La4RuSn8(041) surface in Pmm2 by ML-DFT (r2SCAN) -> E_vac − EF 3.72 eV